# Machine-learning estimates for known or invented materials (not calculations)

Ga2TeFeO (P4/mmm) was studied in ML-r²SCAN, where its Im ε_inter at ħω = 1.5 eV equals 22.5.

Sm2Ni3Si5 (Ibam) was studied in ML-r²SCAN, where its Im ε_inter at ħω = 1.5 eV equals 21.2.

Sc2RuGa4Ge2 (I4/mmm) was studied in ML-r²SCAN, where its Im ε_inter at ħω = 1.5 eV equals 19.9.

Within ML-r²SCAN, SrRh6O4 (Cm) is found to have an Im ε_inter at ħω = 1.5 eV of 23.3.

Within ML-r²SCAN, CuNbPSe2 (Cmc2_1) is found to have an Im ε_inter at ħω = 1.5 eV of 10.1.

V6Mn5Zn (Immm) was studied in ML-r²SCAN, where its Im ε_inter at ħω = 1.5 eV equals 21.2.

BaLa2Au6 (P6/mmm) was studied in ML-r²SCAN, where its Im ε_inter at ħω = 1.5 eV equals 16.4.

Within ML-r2SCAN+rVV10, BaPdAgSb2 (P4/nmm) is found to have an Im ε_inter at ħω = 1.5 eV of 9.0.

Within ML-r²SCAN, Sr2Sc6Ag3 (P-62m) is found to have an Im ε_inter at ħω = 1.5 eV of 19.3.

HfZrTiAu (P4mm) was studied in ML-r²SCAN, where its Im ε_inter at ħω = 1.5 eV equals 34.8.

Within ML-r²SCAN, Mn3Sn4Te5 (Cmmm) is found to have an Im ε_inter at ħω = 1.5 eV of 30.1.

Within ML-r²SCAN, W2Pd3Pt4 (C2/m) is found to have an Im ε_inter at ħω = 1.5 eV of 38.8.